Predictions of a model fitted to DFT for known or invented materials (not first-principles results)

| formula | functional | remark | n-SBH [eV] |
|---|---|---|---|
| LaRh3 deposited on aluminum nitride (0001) | ML-r2SCAN with HSE06 band edges | this method failed a lab check | 2.85 |
| ScRh on GaN(0001) | ML-r2SCAN with HSE06 band edges | this method failed a lab check | 0.71 |
| YSe on ZnO(10-10) | ML-r2SCAN with HSE06 band edges | this method failed a lab check | -0.07 |
| Zr5Si3 deposited on 4H-SiC(0001) | ML-r2SCAN with HSE06 band edges | this method failed a lab check | 0.98 |
| Hf5Ge3 deposited on 6H-SiC(0001) | ML-r2SCAN with HSE06 band edges | this method failed a lab check | 0.73 |
| potassium deposited on gallium nitride (10-10) | ML-r2SCAN with HSE06 band edges | this method failed a lab check | 0.86 |
| niobium monosulfide deposited on AlGaN2(10-10) | ML-r2SCAN with HSE06 band edges | this method failed a lab check | 1.66 |
| YPd3 deposited on silicon(110), with Ge segregated at the interface | ML-r2SCAN with HSE06 band edges | this method failed a lab check | 0.56 |